Source of all values: a machine-learned model estimating the named method's output, not calculations or measurements. Some random noise has been added.

Note on silicon containing interstitial O attached to a cluster of four C substituted next to a vacancy (remark: all defects neutral): interstitial trapping energy with surrogate HSE06 is about 0.32 eV.
For the complex binding energy (sum of the two neutral formation energies minus that of the neutral pair) for the first-neighbour pair formed by the Al interstitial and the Co_i defect in germanium, the surrogate HSE06 value is about 1.7 eV.
For Co on a host lattice site and Mo substituting for Si in adjacent positions in the silicon lattice, the association energy (energy released on pairing, with all species neutral) at the surrogate HSE06 level of theory is about 1.29 eV.
The surrogate HSE06 prediction for the binding energy (separated minus paired, all defects neutral) of vanadium on the Ge sublattice in the first coordination shell of interstitial Ag in SiGe is about 1.8 eV.
Next is a single Cu interstitial as a nearest neighbour of substitutional Sn on the Ge site in Ge, where surrogate HSE06 puts the defect-pair binding energy (all species neutral, positive for attraction) at 0.2 eV.
The surrogate HSE06 value of the pairing energy (isolated neutral defects minus neutral pair, positive if bound) for the 1NN complex of the Pd_Si substitutional defect with an extra N atom between lattice sites in SiGe (F-43m) is about 1.1 eV.
Surrogate HSE06 incremental binding energy (separate cluster and interstitial minus the combined complex, all neutral) for the dopant-decorated vacancy Bi3V in Ge (Fd-3m) with a single H interstitial attached: 2.1 eV.
Note on O at an interstitial site and the Ta-on-Ge substitution side by side in Ge (Fd-3m) (remark: all defects neutral): defect-pair binding energy with surrogate HSE06 is about 2.2 eV.
The entry for a single Sr atom replacing Ge next to one Sr atom in place of a host Si atom in SiGe (F-43m) records the surrogate HSE06 defect-pair binding energy (all species neutral, positive for attraction) as 2.19 eV.
Estimated interstitial-to-cluster binding energy for the defect in silicon made by adding an interstitial N atom to a vacancy decorated with two Te on adjacent substitutional sites (remark: all defects neutral) (surrogate HSE06): 2.8 eV.
Question: For an interstitial Na atom directly beside Al at a site normally held by Si in silicon, what is the binding energy (cost of moving the two defects far apart, all species neutral) in surrogate HSE06? Answer: 1.8 eV.
In this work, the attachment energy (one extra neutral interstitial joining a neutral cluster, positive if bound) for a cluster of three S substituted next to a vacancy in Ge with interstitial N attached at the surrogate HSE06 level is about 1.42 eV.
For reference, the surrogate HSE06 interstitial-to-cluster binding energy for one Ti atom in an interstitial position bound to a complex of one vacancy and four Sb on adjoining lattice sites in germanium (remark: all defects neutral) is 1.37 eV.
For the neutral-pair binding energy for substitutional Cr directly beside the S_i defect in silicon, the surrogate HSE06 value is 1.7 eV.
